Machine-learning estimates, not calculations

{"compound": "P63/mmc GaS(0001) on Fddd Ag2SeO4(001)", "method": "ML-r2SCAN+rVV10", "work of separation [J/m^2]": 0.36}